{"formula": "LaWO4Cl", "sg": "Pnma", "xc": "ML-r²SCAN", "static dielectric constant κ": 15}
{"formula": "silver metaantimonate", "sg": "R-3", "xc": "ML-r²SCAN", "static dielectric constant κ": 10}
{"formula": "NaScO2", "sg": "R-3m", "xc": "ML-r²SCAN", "static dielectric constant κ": 14}
{"formula": "Ca4(O2)F6", "sg": "C2/m", "xc": "ML-r2SCAN and HSE06", "static dielectric constant κ": 7}
{"formula": "BaAgScSe3", "sg": "P21/m", "xc": "ML-r²SCAN", "static dielectric constant κ": 17}
{"formula": "Sr2ZrWO6", "sg": "P-1", "xc": "ML-r2SCANh", "static dielectric constant κ": 25}
{"formula": "ZrTcO4", "sg": "P2/c", "xc": "ML-r²SCAN", "static dielectric constant κ": 24}
{"formula": "MoSc2SbO8", "sg": "Cmmm", "xc": "ML-r²SCAN", "static dielectric constant κ": 29}
{"formula": "Cs2MnCl6", "sg": "Fm-3m", "xc": "ML-r2SCAN+U+rVV10 and HSE06", "static dielectric constant κ": 5.3}
{"formula": "Sb3AsSe6", "sg": "P21/m", "xc": "ML-r2SCAN and r2SCAN+rVV10", "static dielectric constant κ": 57}
{"formula": "Au2CuPS4", "sg": "I-4", "xc": "ML-r²SCAN", "static dielectric constant κ": 14}
{"formula": "Ag2ZnGeS4", "sg": "I41/a", "xc": "ML-r²SCAN", "static dielectric constant κ": 10}
{"formula": "Co2TeO6", "sg": "R-3", "xc": "ML-r2SCAN+U and HSE06", "static dielectric constant κ": 8}
{"formula": "BeGa2SiN4", "sg": "I-42m", "xc": "ML-r²SCAN", "static dielectric constant κ": 9}
{"formula": "Rb2Au2SnS4", "sg": "P-1", "xc": "ML-r2SCAN and r2SCAN+rVV10", "static dielectric constant κ": 8}
{"formula": "C16H8Br2O4", "sg": "C2/c", "xc": "ML-r2SCAN+rVV10 and HSE06", "static dielectric constant κ": 4.3}